Surrogate-model predictions

surrogate HSE06 predicts that a vacancy of As next to interstitial O in zinc-blende AlAs has a binding energy (Fermi level at the valence band's top) of 1 eV.

ML-estimated HSE06 predicts that molybdenum at a hafnium site paired with strontium on the hafnium site in monoclinic HfO2 has a binding energy (positive if they attract) (between neutral defects) of 4.6 eV.

ML-estimated HSE06 gives Ga on Hf's site next to Re on Zr's site in HfZrO4 [Pc] (an ordered alloy) a binding energy (Fermi level at mid-gap) of 0.54 eV.

ML-HSE06 gives a nearest-neighbor pair of W on the Ti site and N replacing an O atom in rutile TiO2 an energy gain upon N_O(-1) + W_Ti(0) → N_O–W_Ti(-1) of 0.09 eV.

estimated HSE06 predicts that Be substituting for Al paired with a Cu_Al substitution in theta-Al2O3 has a binding energy of the complex formed via Be_Al(+1) + Cu_Al(0) → Be_Al–Cu_Al(+1) of 0.53 eV.

ML-estimated HSE06 predicts that a complex of yttrium in place of one boron atom and an extra, interstitial hydrogen atom in hexagonal BN has a binding energy (positive if they attract) (Y_B(0) + H_i(-1) → Y_B–H_i(-1)) of 1.16 eV.

ML-predicted HSE06 gives the S_O-Zr_Sr complex in tetragonal SrTiO3 [I4/mcm] a binding energy (positive if they attract) (Fermi level at the host's own trapped hole's level) of 0.08 eV.

ML-estimated HSE06 gives N in place of one Si atom next to an extra, interstitial H atom in 4H-SiC a binding energy with the Fermi level at the conduction band's bottom of 0.84 eV.

ML-estimated HSE06 predicts that substitutional Hf on the Y site immediately neighbouring one Na atom in an interstitial position in bixbyite Y2O3 has a E_B (neutral) of 0.51 eV.

surrogate HSE06 predicts that substitutional W on the Zr site immediately neighbouring C on the O sublattice in baddeleyite (ZrO2) has a binding energy in the neutral charge state of 3.4 eV.

ML-estimated HSE06 gives the Si_Ga-Te_N pair in wurtzite GaN a binding energy (attraction positive) for Si_Ga(+1) + Te_N(+1) → Si_Ga–Te_N(+2) of -0.61 eV.

surrogate HSE06 predicts that the 1NN complex of a vacancy left by a missing Al atom with a single As atom replacing N in wurtzite AlN has a fixed-charge binding energy (q = -1) of 3.72 eV.

estimated HSE06 gives the 1NN complex of a single O vacancy with the Co interstitial in cubic Sc2O3 a binding energy associated with v_O(+2) + Co_i(+1) → v_O–Co_i(+3) of -0.02 eV.

surrogate HSE06 predicts that a nearest-neighbor pair of lutetium replacing a tungsten atom and beryllium on the tungsten site in bulk 2H-WSe2 has a binding energy (positive if they attract) (Be_W(0) + Lu_W(0) → Be_W–Lu_W(0)) of 1.55 eV.

ML-HSE06 predicts that a zirconium atom occupying a gallium site beside arsenic substituting for oxygen in β-Ga2O3 has a binding energy of the 0 complex of 0.24 eV.

ML-HSE06 predicts that carbon replacing a silicon atom paired with a lithium atom occupying a silicon site in α-quartz SiO2 has a neutral complex dissociation energy of 1.6 eV.